Q: What does ML-r2SCAN meta-GGA give for TiNb5Hf6 (space group Immm)?
A: The V/N is 20 Å3/atom.